Estimates for ideal, clean interfaces

1. rhombohedral Ni$_{3}$S$_{2}$(01$\bar{1}$2)/orthorhombic PdS$_{2}$(001): ML-r2SCAN+rVV10 (remark: this method failed a lab check: work of separation) work of separation 1.36 J/m2
2. Pm-3m HoRh(110) on Pm-3n V3Sb(110): ML-r2SCAN+rVV10 work of separation 3.99 J/m2
3. P-6m2 MoP(10-11) on P63/mmc Tl(10-10): ML-r2SCAN+rVV10 work of separation 1.78 J/m2
4. hexagonal Ru(0001)/tetragonal Mo$_{2}$N(001): ML-r2SCAN+rVV10 work of separation 4.11 J/m2
5. P63/mmc Pt2B(10-10) on Fm-3m Au(110): ML-r2SCAN+rVV10 work of separation 2.47 J/m2
6. tetragonal Mo$_{2}$N(001)/orthorhombic CaCl$_{2}$(010): ML-r2SCAN+rVV10 (remark: this method failed a lab check: work of separation) work of separation 0.63 J/m2
7. Im-3m Li(111) on I-42m V3S(110): ML-r2SCAN+rVV10 work of separation 1.71 J/m2
8. hexagonal Ta$_{2}$GaC(0001)/tetragonal ZrAl$_{3}$(101): ML-r2SCAN+rVV10 work of separation 4 J/m2
9. tetragonal Ta$_{2}$Ni(110)/tetragonal LaOBr(001): ML-r2SCAN+rVV10 (remark: this method failed a lab check: work of separation) work of separation 0.91 J/m2
10. A15 W(110)/orthorhombic InI(010): ML-r2SCAN+rVV10 (remark: this method failed a lab check: work of separation) work of separation 1.95 J/m2
11. CuAl2-structured Ta$_{2}$Si(101)–Os(0001) interface: ML-r2SCAN+rVV10 (remark: this method has passed no lab check, and failed one on pairs that react) work of separation 5.42 J/m2
12. RuAl(110) on BaO-ended BaTiO3(001) (cubic perovskite structure): ML-r2SCAN+rVV10 (remark: this method failed a lab check: a work of adhesion's change between two substrates) work of separation 0.75 J/m2